Surrogate-model predictions

formula & functional & remark & interfacial work of separation [J/m2] \\
\hline
cubic Ag(110)/cubic Nb₃Al₂C(110) & ML-estimated r2SCAN+rVV10 & - & 2.8 \\
cubic TbZn(100)/tetragonal Nb₅Si₃(100) & ML-estimated r2SCAN+rVV10 & - & 3.4 \\
cubic TiIr₃(100)/cubic V₃Sb(100) & ML-estimated r2SCAN+rVV10 & - & 5.1 \\
tetragonal SnO(001)/trigonal SrSb₂O₆(101̄2) & ML-estimated r2SCAN+rVV10 & - & 0.7 \\
Fm-3m SrTe(100) on Fm-3m KCl(110) & ML-estimated r2SCAN+rVV10 & - & 0.3 \\
P63/mmc Tl(10-11) on F-43m GaSb(110) & ML-estimated r2SCAN+rVV10 & this method failed a lab check: work of separation & 0.6 \\
cubic Pt(100)/cubic Li₂Te(110) & ML-estimated r2SCAN+rVV10 & this method failed a lab check: work of separation & 1.9 \\
Ru(0001) in contact with MoSi₂(110) & ML-estimated r2SCAN+rVV10 & this method has passed no lab check, and failed one on pairs that react & 4.8 \\
Pnma Ni3B(010) on P63/mmc TaS2(0001) & ML-estimated r2SCAN+rVV10 & - & 2.2 \\
W(111) [Im3̄m]/monoclinic Ni₃Sn₄(201̄) & ML-estimated r2SCAN+rVV10 & - & 3.6 \\
cubic Al(100)/hexagonal Ru₂B₃(101̄2) & ML-estimated r2SCAN+rVV10 & - & 3.8 \\
hexagonal MoN(112̄0)/cubic LaPd₃(111) & ML-estimated r2SCAN+rVV10 & - & 3.1 \\
Al(001) in contact with SnO₂(100) & ML-estimated r2SCAN+rVV10 & this method failed a lab check: a work of adhesion's change between two substrates & 2.7 \\
R-3m CuInO2(01-12) on R-3c Al2O3(01-12) & ML-estimated r2SCAN+rVV10 & - & 1.2 \\
cubic FeRh(100)/trigonal ZrTe₂(0001) & ML-estimated r2SCAN+rVV10 & - & 1.6 \\
cubic Nb(111)/monoclinic PrNbO₄(221̄) & ML-estimated r2SCAN+rVV10 & this method failed a lab check: work of separation & 2.1 \\
Cmcm ZrSi2(010) on P6/mmm YB2(11-20) & ML-estimated r2SCAN+rVV10 & - & 3.5 \\
cubic Th(100)/hexagonal MoC(101̄0) & ML-estimated r2SCAN+rVV10 & - & 3.9 \\
I-42m V3S(110) on I4/mcm RbN3(001) & ML-estimated r2SCAN+rVV10 & this method failed a lab check: work of separation & 1 \\
orthorhombic Y₄C₅(010)/cubic MgAu(110) & ML-estimated r2SCAN+rVV10 & - & 1.8 \\
trigonal ThCu₂P₂(0001)/rhombohedral RbDyO₂(101̄4) & ML-estimated r2SCAN+rVV10 & - & 0.9 \\
Al₃Sc(111) in contact with O-terminated PdCoO₂(0001) & ML-estimated r2SCAN+rVV10 & this method has passed no lab check, and failed one on pairs that react & 4.5 \\
cubic NbO(100)/cubic Ca₃PN(100) & ML-estimated r2SCAN+rVV10 & this method failed a lab check: work of separation & 1.9 \\
Ccce AuSn4(110) on P-62m Pd2Si(10-10) & ML-estimated r2SCAN+rVV10 & - & 2.2 \\